Output of a DFT surrogate for possibly hypothetical materials.

Q: What does ML-r²SCAN give for Sr4Ti5(100) (space group P21/c, #14)?
A: The γ_surf is 0.42 J/m².

Task: estimate the ML-r²SCAN result for Ca3Ce4Eu9Se12Te4(01-12) (space group R3m, #160).
Answer: γ_surf 0.52 J/m²

Task: estimate the ML-r²SCAN result for the (001) surface of Mn5Nb (space group C2/m).
Answer: γ_surf 1.91 J/m²

Q: What does ML-r²SCAN give for Al2Fe5Zr2(111) (space group Cmce, #64)?
A: The γ_surf is 2.12 J/m².

Task: estimate the ML-r²SCAN result for the (10-1) surface of Hf4FeC3P2 (space group P21/m).
Answer: γ_surf 1.64 J/m²

Q: What does ML-r²SCAN give for the (12-32) surface of MgZr2NiTe2O12 (space group R3)?
A: The γ_surf is 1.38 J/m².

Task: estimate the ML-r²SCAN result for Ba3O11TeTiY2(0001) (space group R-3, #148).
Answer: γ_surf 1.20 J/m²

Task: estimate the ML-r²SCAN result for the (10-12) surface of MgLa2C2 (space group P-3m1).
Answer: γ_surf 0.69 J/m²

Task: estimate the ML-r²SCAN result for C2PaY(10-17) (space group R-3m, #166).
Answer: γ_surf 1.42 J/m²

Task: estimate the ML-r²SCAN result for SrTe4Y2(110) (space group I-42d, #122).
Answer: γ_surf 0.49 J/m²

Task: estimate the ML-r²SCAN result for the (100) surface of Pr2Al2Bi5Te2S8 (space group C222).
Answer: γ_surf 0.28 J/m²

Task: estimate the ML-r²SCAN result for O8Ti3Zn2(100) (space group Cmc21, #36).
Answer: γ_surf 0.95 J/m²

Task: estimate the ML-r2SCAN+rVV10 result for the (10-1) surface of Ba2Cu2HfS5 (space group C2/m).
Answer: γ_surf 0.56 J/m²

Q: What does ML-r²SCAN give for the (001) surface of Nb5Co4P4 (space group I4/m)?
A: The γ_surf is 2.50 J/m².

Task: estimate the ML-r²SCAN result for AlCaN(301) (space group Imma, #74).
Answer: γ_surf 1.09 J/m²

Q: What does ML-r²SCAN give for AsCdPd(001) (space group I4/mmm, #139)?
A: The γ_surf is 0.65 J/m².